Sc(0001) contact to 1L Bi$_{2}$Se$_{3}$; ML-r2SCAN+rVV10 with HSE06 band edges (remark: this method failed a lab check); Schottky barrier height for electrons: -0.56 eV
cadmium zinc ruthenium telluride (Cd$_{8}$Zn$_{3}$RuTe$_{12}$) (space group P1); ML-r2SCAN+rVV10; predicted energy band gap: 0.36 eV
Pbam Ru5Si3(100) on Pm-3m PrHg(110); ML-r2SCAN+rVV10 (remark: this method failed a lab check); W$_{sep}$: 3.40 J/m2
intermetallic La$_{5}$Ni$_{2}$Pd$_{3}$ (space group Cmcm), neutral missing Pd atom, Pd-rich growth conditions; ML-r²SCAN; energy of formation: 1.80 eV